Surrogate-model predictions for real and hypothetical materials:

Calculations on migration of the gallium vacancy in LiGaTe₂ [Pna2₁, no. 33] (ion charge: 3, path: the easiest) with ML-HSE06 on a learned potential's paths yield a migration barrier of 0.95 eV. With ML-r²SCAN on a learned potential's paths, we obtain for migration of the oxygen vacancy in Cu₂ZrO₄ [Imma, no. 74] (path: the easiest) a migration barrier of 0.69 eV. Calculations on F migration by the vacancy mechanism in Ca2MgSn3F18 [C2] (charge: -1, path: the easiest) with ML-HSE06 on a learned potential's paths yield a migration barrier of 0.38 eV. With ML-r²SCAN+rVV10 on a learned potential's paths, we obtain for migration of the aluminum vacancy in Al₂₉VIn₁₀Sb₄₀ [P-43m, no. 215] (ion charge: 2, path: the easiest) a migration barrier of 1.70 eV. With ML-HSE06 on a learned potential's paths, we obtain for migration of the tin vacancy in SnNb₂O₆ [Pbcn, no. 60] (ion charge: 2, path: the easiest) a migration barrier of 1.29 eV. Calculations on migration of the silver vacancy in MoAg₃ [P6₃/mmc, no. 194] (path: the easiest) with ML-r²SCAN on a learned potential's paths yield a migration barrier of 0.54 eV. Calculations on interstitial cadmium (Cdᵢ) diffusion in Cd₃Te₂S [Imm2, no. 44] (ion charge: 1, path: the easiest) with ML-r²SCAN on a learned potential's paths yield a migration barrier of 0.42 eV. Calculations on migration of the magnesium vacancy in MgZnO₂ [P-4m2, no. 115] (ion charge: 2, path: the easiest) with ML-HSE06 on a learned potential's paths yield a migration barrier of 1.38 eV. With ML-r²SCAN on a learned potential's paths, we obtain for V migration by the interstitial mechanism in Ir2VTe6 [C2/m] (path: the easiest) a migration barrier of 1.13 eV. With ML-r²SCAN on a learned potential's paths, we obtain for migration of the sodium vacancy in NaTa₃O₈ [C2/c, no. 15] (ion charge: 1, path: the easiest) a migration barrier of 1.53 eV. With ML-r²SCAN on a learned potential's paths, we obtain for migration of the thallium vacancy in Er₃TlC [Pm-3m, no. 221] (path: the easiest) a migration barrier of 3.35 eV. Calculations on Sn migration by the vacancy mechanism in ZnSnP14 [Pnma] (charge: 3, path: the easiest) with ML-r²SCAN+rVV10 on a learned potential's paths yield a migration barrier of 1.38 eV. With ML-r²SCAN on a learned potential's paths, we obtain for migration of the oxygen vacancy in Mg₆ZrO₈ [Fm-3m, no. 225] (ion charge: -2, path: the easiest) a migration barrier of 1.68 eV. With ML-r²SCAN on a learned potential's paths, we obtain for interstitial fluorine (Fᵢ) diffusion in RbNF₆ [Pmc2₁, no. 26] (ion charge: -1, path: the easiest) a migration barrier of 0.38 eV. With ML-HSE06 on a learned potential's paths, we obtain for migration of the gold vacancy in AuBS₂ [Cc, no. 9] (ion charge: 3, path: the easiest) a migration barrier of 0.75 eV. Calculations on Ni migration by the vacancy mechanism in Ni7SrTi8O24 [I4mm] (charge: 2, path: the easiest) with ML-r²SCAN on a learned potential's paths yield a migration barrier of 1.87 eV.